Output of a DFT surrogate for possibly hypothetical materials (not simulated directly).

Crystal	Symmetry	Case	Method	Remark	Result
MgGeN₂ (magnesium germanium nitride)	Pna2₁	copper atom occupying a magnesium lattice site (CuMg)	ML-DD-RSH-CAM	further charges may be stable	transition level above valence band (0/-1) 3.17 eV
β-In₀.₂₅Al₀.₇₅GaO₃–β-Ga₁.₂₅Al₀.₇₅O₃ heterointerface, (2̄01) orientation, at the in-plane lattice constant of β-Al₀.₅In₀.₂₅Ga₁.₂₅O₃	-	-	an ML model of a dielectric-dependent hybrid + SOC	this method failed a lab check	hole barrier from the first layer into the second 0.14 eV
Y5Sc6BiSeS7	P21/m	-	ML-r2SCAN	-	phonon-limited resistivity at 300 K 77 μΩ cm
BaMgSn₂Se₆	Pc	(010) slab	ML-r2SCAN+rVV10	-	ionization energy 5.83 eV